Surrogate-model predictions

B (01-12) on top of BaTe (100) by estimated r2SCAN+rVV10 => work of separation 1.18 J/m²
SrTl (100) on top of NaF (100) by estimated r2SCAN+rVV10 (remark: this method failed a lab check: work of separation) => work of separation 0.35 J/m²
P21/m Ir4Si5(001) on I4/m Ba2CaWO6(110) by estimated r2SCAN+rVV10 (remark: this method failed a lab check: work of separation) => work of separation 1.81 J/m²
AlInN2 (100) [wurtzite (11-20)] on top of InGaO3 (0001) by estimated r2SCAN+rVV10 => work of separation 3.02 J/m²
ThRh3 (111) on top of YB6 (111) by estimated r2SCAN+rVV10 => work of separation 4.48 J/m²
Sn (101) on top of MgH2 (100) by estimated r2SCAN+rVV10 (remark: this method failed a lab check: work of separation) => work of separation 0.36 J/m²
BaAg5 (0001) on top of TiAl3 (101) by estimated r2SCAN+rVV10 => work of separation 2.33 J/m²
NbGa3 (101) on top of LaRh2 (100) by estimated r2SCAN+rVV10 => work of separation 3.32 J/m²
PdGa (110) on top of Bi12SiO20 (110) by estimated r2SCAN+rVV10 (remark: this method failed a lab check: work of separation) => work of separation 1.31 J/m²
HgPo (100) on top of ZnGa2Te4 (100) by estimated r2SCAN+rVV10 (remark: this method failed a lab check: work of separation) => work of separation 0.32 J/m²
P-3m1 Ti2O(0001) on P2/c YTaO4(001) by estimated r2SCAN+rVV10 (remark: this method failed a lab check: work of separation) => work of separation 2.86 J/m²
cubic C (100) on top of HfS2 (0001) by estimated r2SCAN+rVV10 => work of separation 1.37 J/m²
HfO2 (001) (Pbca) on top of KI (100) by estimated r2SCAN+rVV10 => work of separation 0.46 J/m²
Cu (111) on top of CaGa4O7 (20-1) by estimated r2SCAN+rVV10 (remark: this method failed a lab check: work of separation) => work of separation 1 J/m²
NbAs (001) on top of YRh2 (110) by estimated r2SCAN+rVV10 => work of separation 4.2 J/m²
NiAl (110) on top of Hf (0001) by estimated r2SCAN+rVV10 => work of separation 3.93 J/m²
NbIr (101) on top of GeSe (100) by estimated r2SCAN+rVV10 (remark: this method failed a lab check: work of separation) => work of separation 2.02 J/m²
ScB2 (11-20) on top of cubic C (111) by estimated r2SCAN+rVV10 (remark: this method failed a lab check: work of separation) => work of separation 5.14 J/m²
Nb4O5 (100) on top of Sb2S3 (100) by estimated r2SCAN+rVV10 (remark: this method failed a lab check: work of separation) => work of separation 2.31 J/m²
Pm-3m TiIr3(100) on R-3m RbLaS2(10-11) by estimated r2SCAN+rVV10 (remark: this method failed a lab check: work of separation) => work of separation 1.5 J/m²
P6/mmm SrPd5(0001) on P4/mcc NbTe4(111) by estimated r2SCAN+rVV10 => work of separation 2.26 J/m²
P6/mmm TaB2(10-11) on Pnma GeSe(100) by estimated r2SCAN+rVV10 (remark: this method failed a lab check: work of separation) => work of separation 0.91 J/m²
LaRh (010) on top of Ni3Sn4 (100) by estimated r2SCAN+rVV10 => work of separation 2.16 J/m²
P21212 Pd7Se4(110) on I4/mmm Pa(110) by estimated r2SCAN+rVV10 => work of separation 3.88 J/m²